Estimates for ideal, clean interfaces

Fm-3m BaSe(100) on Fm-3m PrN(100)
functional: ML-predicted r²SCAN+rVV10
work of interfacial separation: 0.5 J/m^2

Cmcm ScGe2(021) on Fm-3m BaF2(111)
functional: ML-predicted r²SCAN+rVV10
remark: this method failed a lab check: work of separation
work of interfacial separation: 0.52 J/m^2

P4/mbm YB4(001) on Fm-3m CdO(100)
functional: ML-predicted r²SCAN+rVV10
remark: this method failed a lab check: work of separation
work of interfacial separation: 2.4 J/m^2

FeP₂(010) with a MgPdF₆(0001) overlayer
functional: ML-predicted r²SCAN+rVV10
work of interfacial separation: 3.34 J/m^2